U₂ZnSi₂Ni₄ [Pmm2, No. 25] | ML-r2SCAN meta-GGA | plasma energy: 1.91 eV
Sr3AlN3 [Immm], at 300 K | ML-r2SCAN meta-GGA | phonon thermal conductivity of the isotopically pure crystal: 4.2 W/(m·K)
Fe₂ZnTiO₆ [P4mm, No. 99] | ML-r2SCAN+rVV10 | hole eff. mass: 1.65 m0
MgNi(TiO₃)₂ [C2/c, No. 15] | ML-r2SCAN+U | hole eff. mass: 6.8 m0
Ba₂SrFeN₃ [R3̄, No. 148] | ML-r2SCAN meta-GGA | G-modulus: 25.5 GPa
TbCd₄CuBO₈ [P2₁3, No. 198] | ML-HSE06 hybrid DFT | electronic contribution to the dielectric constant: 4.11
VB on an InGaP₂ (001) substrate | ML-r2SCAN meta-GGA | interface energy: 1.58 J m-2
ZrN on an InAlAs₂ (001) substrate | ML-r2SCAN meta-GGA | interface energy: 1.31 J m-2
amorphous Ga₀.₄₂Sn₀.₃₁Hf₀.₁₄Nb₀.₁₃O₁.₈₅₅ | ML-r2SCAN+rVV10 (remark: a learned potential made the glass) | ΔEf: -2.30 eV/atom
AgInSe₂ [I4̄2d, No. 122], Mg-for-In substitution | ML-HSE06 hybrid DFT (remark: further charges may be stable) | (-1/0) level relative to the valence band maximum: 0.03 eV
KIr2B [P4/mmm] | ML-r2SCAN+rVV10 | estimated energy band gap: 0.00 eV
SrGe on diamond(111) | ML-r2SCAN meta-GGA | interface energy: 3.48 J m-2
monolayer SnSe2 on Ag(110) | ML-r2SCAN+rVV10 | unrelaxed work of separation W_sep: 1.09 J m-2
Pt2CoSi [Fmmm] | ML-r2SCAN meta-GGA | formation energy from the elements: -0.45 eV/atom
V2Co3Ag [Cmmm] | ML-r2SCAN meta-GGA | plasma energy: 2.61 eV
amorphous Zr₀.₅₁Si₀.₃₇Ta₀.₁₂O₂.₀₆ | ML-r2SCAN+rVV10 (remark: a learned potential made the glass) | elastic modulus: 96 GPa